crystal; space group; theory; result
YLaNiRu; P4mm, No. 99; ML-r²SCAN; plasma frequency 3.07 eV
Sc₆Sb₂As₃S; C2/m, No. 12; ML-r²SCAN; plasma frequency 3.18 eV
Ca₂PtNi; P2₁/m, No. 11; ML-r²SCAN; plasma frequency 2.50 eV
LuRh₃Ge; Pm3̄m, No. 221; ML-r²SCAN; plasma frequency 1.82 eV
TiMn10V8Pd8; Fm-3m; ML-r²SCAN; plasma frequency 2.89 eV
Ca₂La₂₂Ta₆Ni₂₇Ag₃; Cm, No. 8; ML-r²SCAN; plasma frequency 1.80 eV
K₃Al₆Ni₉Ge₆B; P3m1, No. 156; ML-r2SCAN, from the Fermi surface; mean plasma frequency 3.90 eV
Ca8Fe; I4/mmm; ML-r²SCAN; plasma frequency 2.40 eV
Sc₈ThGe₂S₈; Cmcm, No. 63; ML-r²SCAN; plasma frequency 3.28 eV
TaMgAl₂; P4/mmm, No. 123; ML-r²SCAN; plasma frequency 5.32 eV
SrScPt₂In; I4̄m2, No. 119; ML-r²SCAN; plasma frequency 3.91 eV
SrMoCu4O8; P4/mmm; ML-r²SCAN; plasma frequency 1.45 eV
Sc₂MoBa₅; I4mm, No. 107; ML-r²SCAN; plasma frequency 1.49 eV
HfNiPtCu; I4̄m2, No. 119; ML-r²SCAN; plasma frequency 4.77 eV
Ta₂AlCo₂Ni₂Ir; F4̄3m, No. 216; ML-r²SCAN; plasma frequency 2.63 eV
Y₂Co₃Ti; R3̄m, No. 166; ML-r²SCAN; plasma frequency 3.20 eV
Sr2Pt2Al; C2/m; ML-r²SCAN; plasma frequency 3.03 eV
InPtGe₂; Immm, No. 71; ML-r²SCAN; plasma frequency 4.87 eV
MnGaAl; Amm2, No. 38; ML-r²SCAN; plasma frequency 2.73 eV
Sc4Al2Se5S2; R-3m; ML-r2SCAN+rVV10, from the Fermi surface; mean plasma frequency 2.31 eV
Sr₃NdTi₃B₂C₅; P4/mmm, No. 123; ML-r²SCAN; plasma frequency 2.41 eV
Pd₅Pt₅In₂; C2/m, No. 12; ML-r²SCAN; plasma frequency 4.18 eV
Fe₃Al₂Si; P6₃/mmc, No. 194; ML-r²SCAN; plasma frequency 2.16 eV
Hf₂Ti₂BiAs₂P; R3m, No. 160; ML-r²SCAN; plasma frequency 2.11 eV
SrZn₄Rh; Pmma, No. 51; ML-r²SCAN; plasma frequency 4.19 eV
Ca₂La₆Mg₃Cd₉Ag₁₆; C2/m, No. 12; ML-r²SCAN; plasma frequency 3.17 eV
Pr₂CuGa₃; P6/mmm, No. 191; ML-r²SCAN; plasma frequency 3.54 eV
DyPd₂Ge₂; I4/mmm, No. 139; ML-r²SCAN; plasma frequency 5.47 eV
Ti₂PdCu₃; C2/c, No. 15; ML-r²SCAN; plasma frequency 2.58 eV
HfGa₂SnN; Aea2, No. 41; ML-r²SCAN; plasma frequency 5.31 eV
Y3SiS2; Immm; ML-r2SCAN+rVV10; plasma frequency 4.18 eV
Ti₂NiPd₄Pt₂; I4mm, No. 107; ML-r²SCAN; plasma frequency 3.16 eV